Machine-learning estimates, not calculations

crystal, method, remark, result
Pnnm Ti2Se(110) on P4/mbm Nb3B2(100), surrogate r2SCAN+rVV10, -, interface separation energy 4.41 J/m^2
C2/m Ta2Te3(20-1) on P4/mmm PdHg(101), surrogate r2SCAN+rVV10, -, interface separation energy 0.79 J/m^2
cubic ScNiBi(100)/monoclinic Li3TaO4(001) interface, surrogate r2SCAN+rVV10, -, interface separation energy 1.16 J/m^2
rhombohedral Ca2PI(0001)/cubic RbI(110) interface, surrogate r2SCAN+rVV10, -, interface separation energy 0.26 J/m^2
P63/mmc Tb(10-10) on R-3c AlF3(01-12), surrogate r2SCAN+rVV10, this method failed a lab check: work of separation, interface separation energy 1.29 J/m^2
cubic LaPb3(100)/tetragonal Ti5Si4(001) interface, surrogate r2SCAN+rVV10, -, interface separation energy 2.15 J/m^2
anti-ThCr2Si2-type Gd2BiO2(001)/cubic YZn(100) interface, surrogate r2SCAN+rVV10, -, interface separation energy 2.71 J/m^2
tetragonal TiAl(001)/cubic AlAs(100) interface, surrogate r2SCAN+rVV10, this method failed a lab check: work of separation, interface separation energy 3.58 J/m^2
fcc Rh(100)/fcc Pd(111) interface, surrogate r2SCAN+rVV10, -, interface separation energy 4.26 J/m^2
L12 CuAu3(100)/δ-NbN(100) interface, surrogate r2SCAN+rVV10, -, interface separation energy 1.97 J/m^2
I4/mmm Ba2SnO4(001) on P63/mmc MoSe2(0001), surrogate r2SCAN+rVV10, -, interface separation energy 0.41 J/m^2
hexagonal Nb2GaC(0001)/cubic Ge(110) interface, surrogate r2SCAN+rVV10, this method failed a lab check: work of separation, interface separation energy 3.67 J/m^2
I4/mmm Ba2HfS4(110) on P-3m1 SrMg2As2(10-11), surrogate r2SCAN+rVV10, -, interface separation energy 0.75 J/m^2
Pnma PdGe(101) on Cmcm BaPd(010), surrogate r2SCAN+rVV10, -, interface separation energy 1.83 J/m^2
cubic CoSi2(111)/trigonal CaMg2Bi2(0001) interface, surrogate r2SCAN+rVV10, this method failed a lab check: work of separation, interface separation energy 1.25 J/m^2
CuPd(110)/Si-terminated A15-structured Mo3Si(110) stack, surrogate r2SCAN+rVV10, "this method has passed no lab check, and failed one on pairs that react", work of interfacial separation per unit area 3.8 J/m^2
Pb(111) on VN(001) (rock salt structure), surrogate r2SCAN+rVV10, "this method has passed no lab check, and failed one on pairs that react", work of interfacial separation per unit area 0.89 J/m^2
fluorite-type PtIn2(110)/palmierite-type Sr3V2O8(01-12) interface, surrogate r2SCAN+rVV10, this method failed a lab check: work of separation, interface separation energy 0.65 J/m^2
cubic VH2(110)/cubic Ca3BiN(110) interface, surrogate r2SCAN+rVV10, this method failed a lab check: work of separation, interface separation energy 1.73 J/m^2
Ca(111)/Li-terminated γ-LiAlO2-structured LiAlO2(101) stack, surrogate r2SCAN+rVV10, this method failed a lab check: a work of adhesion's change between two substrates, work of interfacial separation per unit area 0.72 J/m^2
rock-salt NiO(100)/tetragonal PrSF(001) interface, surrogate r2SCAN+rVV10, -, interface separation energy 0.79 J/m^2
orthorhombic CaH2(001)/tetragonal Bi2O2Se(101) interface, surrogate r2SCAN+rVV10, -, interface separation energy 0.59 J/m^2
hexagonal ScTe(10-10)/orthorhombic ZrTe5(010) interface, surrogate r2SCAN+rVV10, -, interface separation energy 0.48 J/m^2
hexagonal Mg(0001)/rhombohedral Ga2O3(01-12) interface, surrogate r2SCAN+rVV10, this method failed a lab check: work of separation, interface separation energy 1.76 J/m^2
cubic FeNi3(100)/trigonal CaMg2N2(0001) interface, surrogate r2SCAN+rVV10, this method failed a lab check: work of separation, interface separation energy 1.35 J/m^2
orthorhombic Ti9Se2(100)/bcc Mo(100) interface, surrogate r2SCAN+rVV10, -, interface separation energy 5.44 J/m^2
B2 HoMg(100)/cubic LaP(100) interface, surrogate r2SCAN+rVV10, this method failed a lab check: work of separation, interface separation energy 1.69 J/m^2
marcasite-type OsSb2(110)/cubic BaF2(110) interface, surrogate r2SCAN+rVV10, -, interface separation energy 0.35 J/m^2
P63mc Ru7B3(0001) on Fd-3m LuIr2(100), surrogate r2SCAN+rVV10, -, interface separation energy 4.12 J/m^2
monoclinic NbAs2(10-1)/monoclinic TaAs2(20-1) interface, surrogate r2SCAN+rVV10, -, interface separation energy 1.38 J/m^2
C49 ZrSi2(010)/CsCl-type NdCd(100) interface, surrogate r2SCAN+rVV10, -, interface separation energy 3.81 J/m^2
rhombohedral RbYS2(0001)/orthorhombic KAuO2(001) interface, surrogate r2SCAN+rVV10, -, interface separation energy 0.02 J/m^2